Surrogate-model predictions (not calculations)

[ML-HSE06 hybrid DFT] Ca3Ga3TaGe2O14 (space group P321), (10-10) facet, from the bulk band edges: ionization potential = 8.88 eV
[ML-r2SCAN meta-GGA] SrGa2P2 (space group P21/c): mean lattice thermal conductivity with one isotope of each element at 300 K by the Boltzmann equation in r2SCAN = 4.0 W/(m K)